{"compound": "amorphous Al22Hf10S68", "method": "ML-r2SCAN with HSE06's shift", "remark": "a learned potential made the glass; this method failed a lab check", "predicted Tauc gap energy ET [eV]": 2.79}
{"compound": "amorphous In18Sb25Te5S52", "method": "ML-r2SCAN with HSE06's shift", "remark": "a learned potential made the glass; this method failed a lab check", "predicted Tauc gap energy ET [eV]": 1.14}
{"compound": "non-crystalline As32Se31Te37", "method": "ML-r2SCAN with HSE06's shift", "remark": "a learned potential made the glass; this method failed a lab check", "predicted Tauc gap energy ET [eV]": 0.93}
{"compound": "non-crystalline Zr0.57Hf0.25B0.18O0.746N0.776", "method": "ML-r2SCAN with HSE06's shift", "remark": "a learned potential made the glass; this method failed a lab check", "predicted Tauc gap energy ET [eV]": 3.15}
{"compound": "non-crystalline La0.49Hf0.33Si0.18O1.602N0.102", "method": "ML-r2SCAN with HSE06's shift", "remark": "a learned potential made the glass; this method failed a lab check", "predicted Tauc gap energy ET [eV]": 4.73}
{"compound": "non-crystalline Sb35Ge25In16Se24", "method": "ML-r2SCAN with HSE06's shift", "remark": "a learned potential made the glass; this method failed a lab check", "predicted Tauc gap energy ET [eV]": 0.27}
{"compound": "non-crystalline Si0.89B0.11O0.778N0.778", "method": "ML-r2SCAN with HSE06's shift", "remark": "a learned potential made the glass; this method failed a lab check", "predicted Tauc gap energy ET [eV]": 5.05}
{"compound": "amorphous Mg59Ga41 oxynitride with 12% N", "method": "ML-r2SCAN with HSE06's shift", "remark": "a learned potential made the glass; this method failed a lab check", "predicted Tauc gap energy ET [eV]": 3.29}
{"compound": "non-crystalline 78.8SiO2-21.2Nb2O5 (mol%)", "method": "ML-r2SCAN with HSE06's shift", "remark": "a learned potential made the glass; this method failed a lab check", "predicted Tauc gap energy ET [eV]": 4.76}
{"compound": "amorphous Ge34Al33Pb18Zr15 oxide", "method": "ML-r2SCAN with HSE06's shift", "remark": "a learned potential made the glass; this method failed a lab check", "predicted Tauc gap energy ET [eV]": 4.55}
{"compound": "non-crystalline 73HfO2-19TiO2-8WO3 (mol%)", "method": "ML-r2SCAN with HSE06's shift", "remark": "a learned potential made the glass; this method failed a lab check", "predicted Tauc gap energy ET [eV]": 4.14}
{"compound": "amorphous Sr77Te23 oxynitride with 28% N", "method": "ML-r2SCAN with HSE06's shift", "remark": "a learned potential made the glass; this method failed a lab check", "predicted Tauc gap energy ET [eV]": 2.79}
{"compound": "non-crystalline 64Ta2O5-36Y2O3 (mol%)", "method": "ML-r2SCAN with HSE06's shift", "remark": "a learned potential made the glass; this method failed a lab check", "predicted Tauc gap energy ET [eV]": 4.86}
{"compound": "non-crystalline 59.7Al2O3-31.9HfO2-4.2Bi2O3-4.2P2O5 (mol%)", "method": "ML-r2SCAN with HSE06's shift", "remark": "a learned potential made the glass; this method failed a lab check", "predicted Tauc gap energy ET [eV]": 5.11}
{"compound": "non-crystalline Mg26Te74", "method": "ML-r2SCAN with HSE06's shift", "remark": "a learned potential made the glass; this method failed a lab check", "predicted Tauc gap energy ET [eV]": 1.12}
{"compound": "non-crystalline Ge61As22S17", "method": "ML-r2SCAN with HSE06's shift", "remark": "a learned potential made the glass; this method failed a lab check", "predicted Tauc gap energy ET [eV]": 0.46}